Na2TlPaS4 (#10) was studied in ML-r²SCAN+rVV10, where its effective mass of electrons equals 6.1 m0. Within ML-DFT-r2SCAN, Sr5GeO6 (#12) is found to have an effective mass of electrons of 0.77 m0.